1. AsCdInS in R3m, neutral V_Cd, Cd-rich: ML-r²SCAN+rVV10 E_f 2.82 eV
2. As2CdGe2 in R-3m: ML-r²SCAN+rVV10 Drude plasma frequency 4.06 eV
3. GaN/amorphous B2Ti2O7 interface: ML-r²SCAN with hybrid band edges (remark: a learned potential made the glass; this method failed a lab check) conduction band offset of B2Ti2O7 with respect to GaN 1.35 eV
4. β-In0.25Al0.75GaO3/β-Ga1.5Al0.5O3, (001) orientation, at the in-plane lattice constant of β-Al1.5Ga0.5O3: an ML model of a dielectric-dependent hybrid + spin-orbit coupling (remark: this method failed a lab check) valence band offset of β-Al0.75In0.25GaO3 with respect to β-Al0.5Ga1.5O3 0.03 eV